Surrogate-model predictions

ML-estimated r2SCAN+rVV10 predicts that InGaO3(10-12) on MgSe2(100) has a W_sep of 1.15 J/m^2. ML-estimated r2SCAN+rVV10 predicts that TiIr3(100) on Ba3V2O8(01-12) (remark: this method failed a lab check: work of separation) has a W_sep of 1.21 J/m^2. ML-estimated r2SCAN+rVV10 predicts that Nb4AlC3(0001) on monoclinic MoO2(010) has a W_sep of 3.56 J/m^2. ML-estimated r2SCAN+rVV10 predicts that a Cu(001)/thortveitite-structured Y2Si2O7(110) stack (remark: this method failed a lab check: a work of adhesion's change between two substrates) has a W_sep of 1.03 J/m^2. ML-estimated r2SCAN+rVV10 gives Ag2O(100) on Cs2TeBr6(100) a W_sep of 0.5 J/m^2. ML-estimated r2SCAN+rVV10 predicts that YH2(110) on PtSi(101) has a W_sep of 2.19 J/m^2. ML-estimated r2SCAN+rVV10 predicts that Pm-3m ScPt(110) on F-43m InP(110) (remark: this method failed a lab check: work of separation) has a W_sep of 1.95 J/m^2. ML-estimated r2SCAN+rVV10 predicts that LaSn3(100) on InSe(0001) (P63/mmc) (remark: this method failed a lab check: work of separation) has a W_sep of 0.69 J/m^2.